Provenance: each value below was estimated by a machine-learned model emulating the named method, and none was calculated or measured. Some random noise has been added.

The relaxed interfacial work of separation that surrogate r2SCAN+rVV10 assigns to Al3Sc(111) in contact with PtCoO2(01-12) (delafossite structure) across an interface containing H at 11.6 atoms per nm² (remark: this method has passed no lab check, and failed one on pairs that react) is about 2.17 J/m2.
At the surrogate r2SCAN+rVV10 level, the work of separation (relaxed, with the impurity staying on whichever surface gives the lower energy) for an interface holding an amount of Cl equivalent to 0.40 ML between RuAl(110) and IrO2(110) (rutile structure) (remark: this method has passed no lab check, and failed one on pairs that react) is 0.7 J/m2.
For the Mo(110)/antifluorite-type Na2O(111) stack with Si at an areal density of 2.9 nm^-2 between the layers (remark: not checked against measurements), surrogate r2SCAN gives the relaxed separation work (lower of the values for leaving the impurity on the film or on the substrate) as 1.27 J/m2.
With exchange and correlation described by surrogate r2SCAN, the work of separation (relaxed, with the impurity staying on whichever surface gives the lower energy) for the Ag(111)/MgAl2O4(001) (spinel structure) stack with an amount of O equivalent to 1/4 ML between the layers (remark: not checked against measurements) is 0.77 J/m2.
